Estimates for ideal, clean interfaces

estimated r2SCAN+rVV10 predicts that a Pt (110)/ScAs (100) junction has an ideal work of separation of 3.24 J/m^2.

estimated r2SCAN+rVV10 gives an Ir (111)/Ca3BiN (100) junction (remark: this method failed a lab check: work of separation) an ideal work of separation of 2.05 J/m^2.

estimated r2SCAN+rVV10 predicts that Pnma YAlO3(100) on F-43m BeSe(110) has an ideal work of separation of 1.89 J/m^2.

estimated r2SCAN+rVV10 predicts that P63/mcm Sc5Ge3(10-11) on P63/mmc Ru(0001) has an ideal work of separation of 3.39 J/m^2.

estimated r2SCAN+rVV10 predicts that Fd-3m LaPt2(111) on F-43m GaP(110) (remark: this method failed a lab check: work of separation) has an ideal work of separation of 1.99 J/m^2.

estimated r2SCAN+rVV10 predicts that a Hf3AlN (021)/ScPt3 (110) junction has an ideal work of separation of 5.2 J/m^2.

estimated r2SCAN+rVV10 predicts that Im-3m Cs(110) on Fd-3m LuIr2(100) has an ideal work of separation of 1.27 J/m^2.

estimated r2SCAN+rVV10 gives a Nb3Al2C (100)/K2PtCl6 (100) junction (remark: this method failed a lab check: work of separation) an ideal work of separation of 1.65 J/m^2.

estimated r2SCAN+rVV10 predicts that a Ca4Sb2O (001)/Zr3GeO8 (101) junction has an ideal work of separation of 1.63 J/m^2.

estimated r2SCAN+rVV10 predicts that K (110) deposited on In2O3 (110) (bixbyite structure) (remark: this method failed a lab check: a work of adhesion's change between two substrates) has an ideal work of separation of 1.26 J/m^2.

estimated r2SCAN+rVV10 predicts that a CuS2 (110)/CoB (210) junction has an ideal work of separation of 1.86 J/m^2.

estimated r2SCAN+rVV10 gives a CdF2 (111)/BaZnO2 (10-10) junction an ideal work of separation of 1.25 J/m^2.

estimated r2SCAN+rVV10 predicts that Au(001) on LaAlO3(10−14) (rhombohedral perovskite structure) (remark: this method failed a lab check: a work of adhesion's change between two substrates) has an ideal work of separation of 0.9 J/m^2.

estimated r2SCAN+rVV10 predicts that a Ta2AlC (0001)/Fe4N (100) junction has an ideal work of separation of 5.35 J/m^2.

estimated r2SCAN+rVV10 gives P-3m1 Ta2C(0001) on P-3m1 SrMg2Sb2(0001) (remark: this method failed a lab check: work of separation) an ideal work of separation of 2.06 J/m^2.

estimated r2SCAN+rVV10 gives a RbO (001)/AuBr (001) junction an ideal work of separation of 0.36 J/m^2.

estimated r2SCAN+rVV10 gives a Pd2Si (0001)/cubic HfO2 (111) junction (remark: this method failed a lab check: work of separation) an ideal work of separation of 1.11 J/m^2.

estimated r2SCAN+rVV10 predicts that a CoSn2 (101)/V3B2 (110) junction has an ideal work of separation of 3.66 J/m^2.

estimated r2SCAN+rVV10 gives a Co2MnGa (100)/Ta5B6 (010) junction an ideal work of separation of 5.53 J/m^2.

estimated r2SCAN+rVV10 gives a Rh (111)/Sr3P2O8 (0001) junction (remark: this method failed a lab check: work of separation) an ideal work of separation of 0.71 J/m^2.

estimated r2SCAN+rVV10 predicts that a NiSi (001)/Hf2S (0001) junction has an ideal work of separation of 4.56 J/m^2.

estimated r2SCAN+rVV10 predicts that a δ-NbN (100)/BP (110) junction (remark: this method failed a lab check: work of separation) has an ideal work of separation of 1.96 J/m^2.

estimated r2SCAN+rVV10 gives a Tb (10-10)/Cr5B3 (001) junction an ideal work of separation of 4.24 J/m^2.

estimated r2SCAN+rVV10 gives an As2Te3 (001)/cubic CuI (110) junction an ideal work of separation of 0.2 J/m^2.

estimated r2SCAN+rVV10 predicts that P3121 Te(10-10) on P4/nmm BaZrN2(001) has an ideal work of separation of 0.6 J/m^2.

estimated r2SCAN+rVV10 gives Ga (010) deposited on BiOCl (001) (matlockite type) (remark: this method failed a lab check: a work of adhesion's change between two substrates) an ideal work of separation of 0.32 J/m^2.

estimated r2SCAN+rVV10 gives a Li3N (10-10)/GaAs (111)A junction an ideal work of separation of 1.32 J/m^2.

estimated r2SCAN+rVV10 gives a NbPd3 (101)/InBi (001) junction an ideal work of separation of 2.54 J/m^2.

estimated r2SCAN+rVV10 predicts that P4/nmm PaAs2(001) on P-6m2 WC(10-10) has an ideal work of separation of 2.57 J/m^2.

estimated r2SCAN+rVV10 gives a FeGa3 (101)/CsN3 (112) junction an ideal work of separation of 0.81 J/m^2.

estimated r2SCAN+rVV10 gives a PbCl2 (100)/CaTe (100) junction an ideal work of separation of 0.44 J/m^2.

estimated r2SCAN+rVV10 predicts that P213 ZrOS(110) on Fm-3m KBr(110) has an ideal work of separation of 0.47 J/m^2.